Properties predicted by machine learning for materials that may not exist:

We ran ML-DFT-r2SCAN on Pt alloyed with Ga (T = 650 K) and found that its Gibbs free energy of grain boundary segregation is -0.10 eV. We ran ML-DFT-r2SCAN on La in Ag at 550 K and found that its Gibbs free energy of grain boundary segregation is -0.94 eV. When Co alloyed with Mn (T = 450 K) is calculated with ML-DFT-r2SCAN, the Gibbs free energy of grain boundary segregation is -0.26 eV. When Ti alloyed with Zr (T = 850 K) is calculated with ML-DFT-r2SCAN, the Gibbs free energy of grain boundary segregation is -0.16 eV. We ran ML-DFT-r2SCAN on Al alloyed with W (T = 750 K) and found that its Gibbs free energy of grain boundary segregation is -0.35 eV. When N in Cu at 800 K is calculated with ML-DFT-r2SCAN, the Gibbs free energy of grain boundary segregation is -0.57 eV. We ran ML-DFT-r2SCAN on Mo alloyed with K (T = 600 K) and found that its Gibbs free energy of grain boundary segregation is -2.28 eV. When As in Cu at 800 K is calculated with ML-DFT-r2SCAN, the Gibbs free energy of grain boundary segregation is -0.58 eV.